Properties predicted by machine learning

crystal & space group & case & method & remark & result \\
\hline
KTlSnS$_{4}$ & I$\bar{4}$, tetragonal & - & ML-r2SCAN+rVV10 & - & m$_{e}$* along c 0.55 m0 \\
InMoN$_{3}$ & I2$_{1}$2$_{1}$2$_{1}$, orthorhombic & - & ML-DFT-r2SCAN & - & cohesion energy 4.58 eV atom⁻¹ \\
Sc$_{6}$Al$_{5}$Sn & Immm, orthorhombic & - & ML-DFT-r2SCAN & - & average interband dielectric loss factor ε″ over the 800–2500 nm band 25.8 \\
TlH$_{2}$SCl & Pmma, orthorhombic & - & ML-r2SCAN+rVV10 & - & m$_{e}$* along c 0.49 m0 \\
ordered Mg$_{0.25}$Hg$_{0.75}$S & Pmn2$_{1}$, orthorhombic & - & ML-r2SCAN+rVV10 and r2SCAN & - & (k_t²)_max 3.36 % \\
SrErV2S6 & I-4m2 & - & ML-DFT-r2SCAN & - & reflectivity at 633 nm 26.2 % \\
BaSrSiSe$_{4}$ & Ama2, orthorhombic & (010)-oriented surface, from the bulk band edges & ML-DFT-HSE06 & - & electron affinity 1.55 eV \\
MgAg$_{7}$Ga$_{2}$Sn$_{2}$ & Cmmm, orthorhombic & - & ML-DFT-r2SCAN & - & unscreened plasma energy (minimum over polarisation directions) 6.46 eV \\
La4NiSn8 & Pmm2 & - & ML-r2SCAN+rVV10 & - & E$_{form}$ (SOC) -0.72 eV atom⁻¹ \\
C24H22BaN4O8 & P-1 & - & ML-r2SCAN+rVV10 shifted to the HSE06 gap & - & predicted blueshift of the absorption onset from the bandgap 0.045 eV \\
K$_{3}$Ag$_{2}$F$_{7}$ & P4/m, tetragonal & - & ML-DFT-r2SCAN & - & minimum unscreened plasma frequency 0.88 eV \\
Rb$_{2}$Ga$_{2}$BiSb & P2$_{1}$/c, monoclinic & - & ML-r2SCAN + SOC & - & r2SCAN E$_{g}$ w/ SOC 0.40 eV \\
KRb₂BiCl₆ & C222₁ & - & ML-r2SCAN+rVV10 & - & Young's modulus 19.8 GPa \\
ZrNiGe$_{2}$ & Pm, monoclinic & - & ML-DFT-r2SCAN & - & energy of the lowest non-ferromagnetic order relative to the ferromagnetic state -2 meV per magnetic atom \\
La$_{3}$GeS$_{2}$ & Immm, orthorhombic & - & ML-r2SCAN+rVV10 & - & reflectivity at 450 nm 28.9 % \\
CrSnSe$_{4}$ & C2/m, monoclinic & - & ML-r2SCAN+rVV10 & - & saturation magnetic polarisation J$_{s}$ 0.110 T \\
CaMg18Ga9Ag6Sn6 & Immm & - & ML-DFT-r2SCAN & - & L* value 87.1 \\
CaCN$_{2}$ & R$\bar{3}$m, rhombohedral & point defect P$_{\mathrm{N}}$, at the allowed chemical potentials that minimize its formation energy & ML-r2SCAN with HSE06 band edges & further charges may be stable & defect formation energy at the valence band maximum (q = +1) 1.53 eV \\
Cs2Gd2InTeO8 & P-1 & - & ML-r2SCAN+rVV10 & - & phonon free energy F$_{ph}$(100 K) 47.1 meV atom⁻¹ \\
ZrRh$_{2}$Ga$_{4}$ & R$\bar{3}$m, rhombohedral & - & ML-DFT-r2SCAN & - & L* value 75.6 \\
amorphous CaCo (atomic ratio Ca:Co = 52:48) & - & - & ML-DFT-r2SCAN & a learned potential made the glass & mean bond length ⟨d⟩ 3.291 Å \\
Ti18Cr2N21 & Pnnm & - & ML-DFT-r2SCAN & - & energy of the lowest non-ferromagnetic order relative to the ferromagnetic state -20 meV per magnetic atom \\
LiRbMnBr$_{4}$ & I$\bar{4}$, tetragonal & - & ML-r2SCAN+U+rVV10 & - & density of states effective mass for electrons 1.96 m0 \\
ScMg$_{8}$ & I4/mmm, tetragonal & - & ML-DFT-r2SCAN & - & imaginary dielectric function ε$_{2}$ (interband only) at 3 eV 6.78 \\